Machine-learning estimates, not calculations

alpha-quartz SiO2 [P3221], substitutional Re on the Si sublattice next to substitutional Zr on the Si sublattice by surrogate HSE06 (remark: shallow levels aren't counted) -> transition level above valence band (+1/0) 4.22 eV
polar orthorhombic HfO2 [Pca21, orthorhombic], magnesium-on-hafnium substitution next to vanadium in an interstitial position by ML-HSE06 (remark: shallow levels aren't counted) -> transition level above valence band (+3/+1) 0.63 eV
bixbyite In2O3, nearest-neighbor pair of an extra, interstitial manganese atom and the indium vacancy by estimated HSE06 (remark: shallow levels aren't counted) -> 0/-1 thermodynamic level (from VBM) 2.1 eV